Neural-network predictions for known or invented materials (not simulated directly):

ML-r2SCAN+rVV10 run on R-3c Al2O3(01-12) on P6/mmm YB2(10-11) (remark: this method failed a lab check) finished: work of separation (WoS) = 1.77 J/m2
ML-r2SCAN+rVV10 run on InGaAs2 (100) (P-4m2) [zincblende (110)] on BP (100) (F-43m) (remark: this method failed a lab check) finished: work of separation (WoS) = 1.69 J/m2
ML-r2SCAN+rVV10 run on R-3m KNdTe2(10-14) on Fm-3m Cu(111), fit 2 (remark: this method failed a lab check) finished: work of separation (WoS) = 1.23 J/m2
ML-r2SCAN+rVV10 run on MgWO4 (110) (P2/c) on BaO2 (001) (I4/mmm) (remark: this method failed a lab check) finished: work of separation (WoS) = 0.52 J/m2
ML-r2SCAN+rVV10 run on Nb2GaC (0001) (P63/mmc) on Sb2Te2Se (0001) (R-3m) (remark: this method failed a lab check) finished: work of separation (WoS) = 2.19 J/m2
ML-r2SCAN+rVV10 run on R-3m KErS2(10-11) on P63/mmc Zr(0001) (remark: this method failed a lab check) finished: work of separation (WoS) = 1.40 J/m2
ML-r2SCAN+rVV10 run on P63/mcm Hf5Si3(10-10) on P-4m2 HgCdTe2(001) [zincblende (100)] (remark: this method failed a lab check) finished: work of separation (WoS) = 2.25 J/m2
ML-r2SCAN+rVV10 run on CuAl (001) (C2/m) on AuZn (111) (Pm-3m) (remark: this method failed a lab check) finished: work of separation (WoS) = 2.81 J/m2